Machine-learning estimates, not calculations

According to ML-estimated r2SCAN+rVV10, P-4m2 AlInP2(112) [zincblende (110)] on R-3m NaScO2(0001) has an ideal work of separation of 0.51 J/m².

According to ML-estimated r2SCAN+rVV10, tetragonal YSi2(001) deposited on La2O2Te(101) (remark: this method failed a lab check: work of separation) has an ideal work of separation of 0.69 J/m².

At the ML-estimated r2SCAN+rVV10 level, Fm-3m Au(100) on F-43m CuI(100) (remark: this method failed a lab check: work of separation) shows an ideal work of separation of 1.02 J/m².

At the ML-estimated r2SCAN+rVV10 level, Pnma La2TiO5(100) on Pnma Sb2S3(100) shows an ideal work of separation of 0.89 J/m².

According to ML-estimated r2SCAN+rVV10, Pb(100) deposited on ScGe(001) has an ideal work of separation of 1.13 J/m².

At the ML-estimated r2SCAN+rVV10 level, La10Si8O3(10-10) deposited on monoclinic MoO2(100) shows an ideal work of separation of 1.91 J/m².

According to ML-estimated r2SCAN+rVV10, SrGa4(103) deposited on FePt(001) has an ideal work of separation of 3.47 J/m².

According to ML-estimated r2SCAN+rVV10, Y3TaO7(110) deposited on ZrS2(0001) has an ideal work of separation of 0.7 J/m².

At the ML-estimated r2SCAN+rVV10 level, Na2S5(110) deposited on Ag2SO4(011) shows an ideal work of separation of 0.74 J/m².

According to ML-estimated r2SCAN+rVV10, TaRu(101) deposited on CaTi2O4(021) has an ideal work of separation of 3.54 J/m².

At the ML-estimated r2SCAN+rVV10 level, In(001) deposited on ScGe(010) shows an ideal work of separation of 1.34 J/m².

At the ML-estimated r2SCAN+rVV10 level, P63/mcm Y5Si3(0001) on P63/mmc Co(0001) shows an ideal work of separation of 3.2 J/m².

At the ML-estimated r2SCAN+rVV10 level, Cr(110) deposited on Co2FeAl(100) shows an ideal work of separation of 4.63 J/m².

At the ML-estimated r2SCAN+rVV10 level, Sb(0001) deposited on TiN(100) shows an ideal work of separation of 0.67 J/m².

According to ML-estimated r2SCAN+rVV10, RuAl(100) deposited on PtSe2(0001) has an ideal work of separation of 2.46 J/m².

At the ML-estimated r2SCAN+rVV10 level, Ti2N(110) deposited on Mo2GaC(10-12) shows an ideal work of separation of 4.86 J/m².